# Surrogate-model predictions for known or invented materials (not calculations)

AlSb [F-43m] by ML-r2SCAN+rVV10 and r2SCAN → total infrared absorption intensity 451 km/mol
Tb₃ONS₂ [C2/m] by ML-r²SCAN → total infrared absorption intensity 6197 km/mol
La₂W₃O₁₂ (lanthanum(III) tungstate) [Pbcn] by ML-r²SCAN → total infrared absorption intensity 13719 km/mol
B₄H₆O₇Sr [P1] by ML-r2SCAN+rVV10 and r2SCAN → total infrared absorption intensity 13879 km/mol
Ge₃H₅N₅O₃Zn [Cc] by ML-r2SCAN+rVV10 and r2SCAN → total infrared absorption intensity 8312 km/mol
La₄Co₃NbTe₁₂ [P1] by ML-r2SCAN+U and PBEsol+U → total infrared absorption intensity 3984 km/mol
AsAgO₃ [Pnma] by ML-r²SCAN → total infrared absorption intensity 2646 km/mol
K5NbO5 [C2/c] by ML-r²SCAN → total infrared absorption intensity 5089 km/mol